# A fitted model's guesses for known or invented materials (not first-principles results)

With ML-r²SCAN, we obtain for Sc2Ge3P4 (R-3m) an atomization energy per atom of 4.26 eV per atom.

Calculations on IrRh<sub>2</sub>La<sub>8</sub> (P-1, no. 2) with ML-r²SCAN yield a stiffness coefficient c<sub>13</sub> of 20 GPa.